Properties predicted by machine learning for real and hypothetical materials (not calculations).

[ML-r2SCAN+rVV10] CdHfCaSe₃S in Aea2: B0 = 56 GPa
[ML-r2SCAN] (0001) In₂Ir₃Zn surface in P3̄m1: vacuum work function = 4.72 eV
[ML-r2SCAN] ReSi₇O₁₆ in P1: predicted band gap = 1.51 eV
[ML-r2SCAN with HSE06's shift] amorphous Ca₆₇Sb₁₁Se₂₂ (remark: a learned potential made the glass; this method failed a lab check): predicted E_Tauc = 2.20 eV
[ML-r2SCAN+rVV10] CdBe3Te4 in P-43m, temperature: 300: average LTC at 300 K excluding isotope scattering, from r2SCAN Boltzmann transport calculations = 12.9 W/mK
[ML-r2SCAN+rVV10] In(101)–ML SnS interface: ideal work of separation (unrelaxed) = 0.50 J m⁻²
[ML-r2SCAN+rVV10] Ba₄HfAl₂P₆Au₂ in I4mm: plasma frequency = 2.45 eV
[ML-r2SCAN+rVV10 with HSE06 band edges] PdBi₂–ML GaTe interface (remark: this method failed a lab check): barrier height ΦBn = 0.38 eV
[ML-optB86b-vdW] Zr3Sc2Se15Br10 in P-43m: ΔHf = -0.93 eV per atom
[ML-HSE06] alpha-HfNI: electronic part of the relative permittivity (εel) = 5.39
[ML-r2SCAN with HSE06 band edges] Mo₃Ga contact on AlGaAs₂(001) (remark: this method failed a lab check): barrier height ΦBn = 0.90 eV
[ML-r2SCAN+rVV10] Sc(0001)/AlF₃(112̄0) (rhombohedral trifluoride type) (remark: this method failed a lab check): work of separation = 1.52 J m⁻²
[ML-r2SCAN, quasi-harmonic to first order] MgCa4S5 in P3m1: average linear CTE at 300 K (r2SCAN) = 11.3 10⁻⁶/K
[ML-r2SCAN+rVV10] Y₅Ge₄S₁₄ in P1̄: B0 = 42.3 GPa
[ML-HSE06] GdScSe4 in Imm2: predicted band gap = 0.89 eV
[an ML model of the study of a defect (r2SCAN, against HSE06's band edges)] double perovskite NbYSr₂O₆, Hᵢ defect (remark: further charges may be stable): formation energy of the defect with the Fermi level at mid-gap, under growth conditions that favour it = 0.42 eV